Rough figures, taken from calculations and perturbed at random

A H atom at an interstitial site beside substitutional S on the O sublattice in β-Ga2O3 was studied in approximate HSE06, where its binding energy (Fermi level at the conduction band's bottom) equals 0.13 eV. Within approximate HSE06, a nearest-neighbor pair of Ta replacing a Zr atom and Hf at a Zr site in baddeleyite (ZrO2) is found to have a pair binding energy (Hf_Zr(0) + Ta_Zr(+1) → Hf_Zr–Ta_Zr(+1)) of 0.08 eV. A complex of C on the N site and a vacancy on the O site in orthorhombic Si2N2O was studied in approximate HSE06, where its energy released by the reaction C_N(0) + v_O(0) → C_N–v_O(0) equals -0.2 eV. Within approximate HSE06, the Ge_Al substitutional defect and the Ge-on-Al substitution side by side in wurtzite AlN (P63mc) is found to have a stabilization energy of the pair in Ge_Al(-1) + Ge_Al(+1) → Ge_Al–Ge_Al(0) of 0.32 eV. A complex of a Se_P substitution and substitutional Si on the In sublattice in zinc-blende InP (F-43m) was studied in approximate HSE06, where its binding energy (positive if they attract) (Fermi level at mid-gap) equals -0.74 eV. A single Cu atom replacing Ga as a nearest neighbour of substitutional Ga on the As site in zinc-blende GaAs (F-43m) was studied in approximate HSE06 (remark: Cu_Ga–Ga_As can rearrange into a lower defect), where its fixed-charge binding energy for Cu_Ga(-1) + Ga_As(0) → Cu_Ga–Ga_As(-1) equals 1.64 eV. The nearest-neighbour pair of substitutional O on the S site and H at an interstitial site in bulk 2H-WS2 was studied in approximate HSE06, where its binding energy in the neutral charge state equals 0.44 eV. The Al_Zn-Al_Zn complex in zinc-blende ZnTe was studied in approximate HSE06, where its binding energy (positive if they attract) (between neutral defects) equals 0.57 eV.